Q: What does ML-r2SCAN meta-GGA give for a (0001) slab of Ca5La10Ir3Pt2 [R-3m]?
A: The electron work function is 2.8 eV.

Task: estimate the ML-HSE06 hybrid DFT result for Ca5Zn4P6O24 [I4122] (remark: without LO-TO splitting).
Answer: maximum zone-center phonon frequency (no LO-TO splitting) 1150 cm^-1

Q: What does ML-r2SCAN+rVV10 give for Ag3LuF6 [R-3]?
A: The me* is 0.6 m0.

Q: What does ML-r2SCAN meta-GGA give for Al8Ge14SbPd48 [Fmmm]?
A: The bulk modulus K is 165 GPa.

Q: What does ML-r2SCAN meta-GGA give for ScCr6InB6Au [Pbcm]?
A: The formation energy per atom is -0.4 eV per atom.

Task: estimate the ML-HSE06 on a learned potential's paths result for v_Rb migration in Rb7TlS12 [P4/mmm] (ion charge: 1, path: the easiest).
Answer: E_mig 0.4 eV

Task: estimate the ML-r2SCAN meta-GGA result for Ca3HfRuO5 [I-4].
Answer: shear modulus 69 GPa

Q: What does ML-r2SCAN meta-GGA give for the NiGa/4H-SiC(0001) interface?
A: The interfacial energy γ is 1.6 J m-2.

Task: estimate the ML-HSE06 hybrid DFT result for OMo7 [R-3m].
Answer: predicted VBM–CBM gap 0.0 eV

Task: estimate the ML-r2SCAN meta-GGA result for Sn2Au7Ge [P1].
Answer: predicted VBM–CBM gap 0.0 eV

Q: What does ML-r2SCAN meta-GGA give for Sm3BiO6 [R-3]?
A: The static k value is 23.

Q: What does ML-r2SCAN+rVV10 with HSE06 band edges give for a magnesium(10-11) contact on boron arsenide (100) (remark: this method failed a lab check)?
A: The electron injection barrier is 1.3 eV.

Task: estimate the ML-r2SCAN+rVV10 result for monolayer WSe2 on NbSe2.
Answer: ideal work of separation (unrelaxed) 0.3 J m-2

Task: estimate the ML-HSE06 + spin-orbit coupling result for Zn0.8125Mg0.1875Te/ZnTe on GaSb(110) (remark: this method failed a lab check).
Answer: conduction band offset Ec(second layer) − Ec(first layer) 0.0 eV

Q: What does ML-r2SCAN meta-GGA give for the neutral point defect v_N in ReTi2N4 [P63/mmc] (at the N-rich extreme)?
A: The E_f is 0.8 eV.

Q: What does ML-r2SCAN+rVV10 give for the W-terminated tungsten carbide (0001)–CuZn(110) interface (remark: this method failed a lab check)?
A: The reversible work per unit area to separate the interface into two free surfaces is 4.0 J m-2.

Task: estimate the ML-r2SCAN meta-GGA result for a (11-2) slab of TiZr5C4 [C2/m].
Answer: electron work function 3.5 eV

Q: What does ML-r2SCAN+rVV10 give for Hf2Ge(211) grown on dicobalt silicide (101) (remark: this method failed a lab check)?
A: The work per unit area to separate the interface into two free surfaces is 4.4 J m-2.

Q: What does ML-r2SCAN+rVV10 with HSE06 band edges give for 1L-MoS2 supported on thallium(10-10) (remark: this method failed a lab check)?
A: The electron injection barrier is 0.2 eV.

Q: What does ML-r2SCAN meta-GGA give for amorphous Fe71B24P5 (remark: a learned potential made the glass)?
A: The gravimetric density is 7.1 g/cm3.

Q: What does ML-r2SCAN+rVV10 give for lead(II) oxide (100) grown on AlInN2(010) [wurtzite (10-10)] (remark: this method failed a lab check)?
A: The work per unit area to separate the interface into two free surfaces is 0.6 J m-2.

Task: estimate the ML model of the study of a defect (r2SCAN, against HSE06's band edges) result for the point defect H_i in BeInGaO4 [Pnma] (remark: further charges may be stable).
Answer: defect formation energy (DFE) with EF at the center of the band gap, under defect-favoring growth conditions 0.4 eV

Q: What does ML-r2SCAN meta-GGA give for AlGeTe [P-3m1]?
A: The me* is 0.4 m0.

Q: What does ML-r2SCAN+rVV10 with HSE06 band edges give for a tantalum phosphide (001) contact on sodium iodide (100) (remark: this method failed a lab check)?
A: The electron injection barrier is 0.6 eV.